README: all listed values are machine-learned estimates of what the stated method would give and should not be cited as calculations or measurements. Some random noise has been added.

For the nearest-neighbour pair of one La atom in place of a host Si atom and the Na_Si substitutional defect in SiGe, ordered as zinc blende (the real alloy is random), the association energy (energy released on pairing, with all species neutral) at the ML-predicted HSE06 level of theory is 1.8 eV.
For a system consisting of an interstitial Fe atom held at the Zn4V complex in silicon, the ML-predicted HSE06 interstitial detachment energy (cost of moving the added interstitial far from the cluster, all species neutral) is 2.4 eV.
For one Be atom in place of a host Si atom directly beside Al occupying one Ge site in SiGe (F-43m) (remark: all defects neutral), we find the ML-predicted HSE06 binding energy to be 0.2 eV.
ML-predicted HSE06 predicts the binding energy (energy released when two neutral defects form a neutral pair) for Ge with substitutional F sitting right next to a single O interstitial to be 1.4 eV.
[ML-predicted HSE06] The pairwise binding energy for the 1NN complex of Cd on the Ge sublattice with the C_Ge substitutional defect in Ge (remark: all defects neutral) is 0.83 eV.
Applied to one Li atom in an interstitial position as a nearest neighbour of a substitutional Pt atom in Ge (Fd-3m), ML-predicted HSE06 gives the neutral-state binding energy as 1.19 eV.
If you need the neutral-pair binding energy (positive when the pair is more stable than its separate neutral parts) for Ta on the Si sublattice next to a single Cu interstitial in SiGe, ordered as zinc blende (the real alloy is random), ML-predicted HSE06 gives 0.9 eV.
Entry for the complex formed when one Fe atom in an interstitial position joins a vacancy with two As on neighbouring lattice sites in Ge (Fd-3m): ML-predicted HSE06 incremental binding energy (separate cluster and interstitial minus the combined complex, all neutral) = 3.2 eV.
For Ge with B substituting for Ge sitting right next to one Mn atom in an interstitial position, the ML-predicted HSE06 binding energy (energy released when two neutral defects form a neutral pair) is 1.7 eV.
For a system consisting of a vacant site bordered by two C and two Ge in substitutional positions in Si, the ML-predicted HSE06 cluster binding energy (isolated neutral vacancy and dopants minus the neutral cluster) is 1.77 eV.
For the nearest-neighbour configuration of a single Ag interstitial and the W-on-Si substitution in silicon (remark: all defects neutral), we find the ML-predicted HSE06 pairwise binding energy to be about 3.0 eV.
When interstitial Co held at the Zn2V cluster in germanium (remark: all defects neutral) is treated with ML-predicted HSE06, the stepwise interstitial binding energy is about 1.8 eV.
Using ML-predicted HSE06, we find that the incremental binding energy (separate cluster and interstitial minus the combined complex, all neutral) for an extra Zr atom between lattice sites bound to the dopant-decorated vacancy Sn4V in silicon is about 1.02 eV.
ML-predicted HSE06 puts the total association energy (energy released when the vacancy and all dopants come together, all species neutral) for a vacancy decorated with two Bi and one B on adjacent substitutional sites in Ge (Fd-3m) at 3.49 eV.
For an interstitial Co atom and substitutional Al in adjacent positions in the germanium lattice, we find the ML-predicted HSE06 pair binding energy (neutral charge states, negative if unbound) to be about 0.65 eV.
For Ge containing the Al interstitial attached to a vacancy whose nearest neighbours include two P (remark: all defects neutral), the interstitial trapping energy expected from ML-predicted HSE06 is 5.3 eV.
